- amorphous Sc70P21Ta9 oxide: ML-r2SCAN with HSE06's shift (remark: a learned potential made the glass; this method failed a lab check) predicted E<sub>g</sub> (Tauc) 5.5 eV
- amorphous SrO/SiO<sub>2</sub>-doped GeO<sub>2</sub> (8 mol% SrO and 6 mol% SiO<sub>2</sub>): ML-r2SCAN with HSE06's shift (remark: a learned potential made the glass; this method failed a lab check) predicted E<sub>g</sub> (Tauc) 4.6 eV